These calculated values have been blurred a little, so none is exact

Task: estimate the approximate HSE result for C migration by the interstitial mechanism in Al2O3 [R-3c] (corundum, charge +4) (remark: r2SCAN's barrier changed by +0.65 eV from the smaller supercell to the larger, so it may not be converged in the cell's size).
Answer: migration barrier (in all three dimensions) 4.09 eV

Q: What does approximate HSE give for interstitial boron diffusion in α-quartz GeO2 [No. 152] (+3 charge state) (remark: r2SCAN's barrier changed by +0.32 eV from the smaller supercell to the larger, so it may not be converged in the cell's size)?
A: The migration barrier (along [0 0 1]) is 0.93 eV.

Task: estimate the approximate r²SCAN result for interstitial aluminum diffusion in tetragonal ZrO2 [No. 137] (+3 charge state) (remark: 1 of the search's elastic bands or relaxations gave no result, which could hide a lower path; The r2SCAN search in 96 sites also met a path whose top is at only about 2.1 eV).
Answer: migration barrier (within the (0 0 1) plane) 3.63 eV

Q: What does approximate HSE give for diffusion of zinc-site scandium via zinc vacancies in zinc-blende ZnS [No. 216] (-1 charge state)?
A: The migration barrier (in all three dimensions) is 1.19 eV.

Task: estimate the approximate r²SCAN result for Ni migration by the interstitial mechanism in Si2N2O [Cmc21] (orthorhombic, charge +1, unpaired electrons: 1).
Answer: migration barrier (along [0 0 1]) 0.56 eV